# Properties predicted by machine learning for possibly hypothetical materials (not calculations)

* LiFeLuH6 (P63): ML-r²SCAN predicted band gap 2.08 eV
* yttrium zirconium tin germanide (YZr8Sn6Ge7) (P-1): ML-r2SCAN, quasi-harmonic to first order mean linear thermal expansion at 300 K by r2SCAN 10.6 10⁻⁶/K
* PtO7N2 (P4_2): ML-r2SCAN+rVV10 predicted band gap 1.48 eV
* K(110)–Ca-terminated CaSnO3(010) (orthorhombic perovskite structure) interface: ML-r2SCAN+rVV10 with HSE06 band edges electron barrier 0.13 eV
* barium actinium oxide (BaAc2O4) (Pnma): ML-HSE shear modulus 37.3 GPa
* NaVO(PO4) (Pnma), neutral O vacancy, O-rich: ML-r2SCAN+rVV10 formation energy 4.06 eV
* In5Mg6Li5Te12S4 (P2_12_12_1): ML-r2SCAN+rVV10 (remark: without LO-TO splitting) highest zone-center phonon frequency 424 cm-1
* AlSb/Al0.875Ga0.125As0.4375Sb0.5625 interface, pseudomorphic on InAs(001): ML-HSE06+SOC (remark: this method failed a lab check) electron barrier from the first layer into the second -0.23 eV
* Sn4(PO3)Br6·H2O (P2_1/m): ML-r2SCAN+rVV10 formation energy -1.22 eV/atom
* La(111)–BiOCl(001) (matlockite structure) interface: ML-r2SCAN+rVV10 with HSE06 band edges electron barrier 0.00 eV
* GaN(0001)/Zr2Ag interface: ML-r2SCAN with HSE06 band edges (remark: this method failed a lab check) electron barrier 1.03 eV
* yttrium arsenide (Y2As3) (Pnma), As diffusion via vacancies, path: the easiest: ML-r2SCAN on a learned potential's paths migration barrier 0.64 eV
* Ga3Cr2SnP6O24 (P1): ML-HSE predicted band gap 2.21 eV
* bilayer of HgTeS3: ML-r2SCAN+rVV10 (remark: this method failed a lab check) work of separation 0.463 J/m²
* C4F10N4Si (P2_1): ML-r2SCAN+rVV10 formation energy -1.51 eV/atom
* non-crystalline Si31.4Ta1.7O66.9: ML-r²SCAN (remark: a learned potential made the glass) predicted gap with tail states 4.92 eV
* indium gallium antimonide (InGa7Sb8) (F-43m), Sb diffusion via vacancies, ion charge: -3, path: the easiest: ML-r2SCAN+rVV10 on a learned potential's paths migration barrier 1.94 eV
* P42/mnm ZnF2(101) on Fd-3m Ag2MoO4(111): ML-r2SCAN+rVV10 with HSE06 band edges valence offset (film less substrate) -2.79 eV
* Sc29CoSi2As7Pb7C14 (P-6m2): ML-r²SCAN formation energy -0.87 eV/atom
* Pd(111) on TiSi2(111) (C49 structure): ML-r2SCAN+rVV10 (remark: this method failed a lab check) work of separation 4.12 J/m²
* Ge3As4(100) surface (Pnma): ML-r²SCAN ionization energy 5.12 eV
* Na2KPO4(110) surface (P2_1/c): ML-GGA-PBEsol surface energy 0.42 J/m2
* potassium protactinium neptunium sulfide (K2PaNpS4) (Cmmm): ML-r2SCAN+rVV10 formation energy -1.86 eV/atom
* YNi4Ge (P4132): ML-r²SCAN bulk modulus 161 GPa
* praseodymium tantalum phosphide (PrTa2P2) (I4/mmm), (001) slab: ML-RPBE adsorption energy of N by RPBE -0.58 eV
* AgLaPO6 (P1): ML-HSE predicted band gap 1.83 eV
* Y4Zr4Sc3Sn3 intermetallic (I-43d): ML-r²SCAN formation energy -0.36 eV/atom
* In2Ge3Sb2 (P3): ML-r2SCAN+rVV10 plasma frequency 1.64 eV
* zinc palladium fluoride (ZnPdF4) (C2/c): ML-r²SCAN predicted band gap 1.70 eV
* strontium palladium fluoride (Sr2PdF6) (P4_2/mnm): ML-HSE predicted band gap 4.44 eV
* barium hafnium telluride (BaHfTe3) (Pnma), (101) slab: ML-r2SCAN+rVV10 ionization energy 4.80 eV
* CaTe(100)/Sr3P2O8(0001): ML-r2SCAN+rVV10 with HSE06 band edges valence offset (film less substrate) 2.96 eV